* LiY2IrO6 (space group P21/c): ML-r2SCAN and HSE06 largest ω_LO among the polar modes 712 cm⁻¹
* ordered CaTe0.8Se0.2 (space group P3m1, #156): ML-r2SCAN and r2SCAN+rVV10 largest ω_LO among the polar modes 255 cm⁻¹
* Y4Si3S12 (space group R3c): ML-DFT (r2SCAN) largest ω_LO among the polar modes 567 cm⁻¹
* Zn3B4H12O3 (space group Cmc21, #36): ML-DFT (r2SCAN) largest ω_LO among the polar modes 2835 cm⁻¹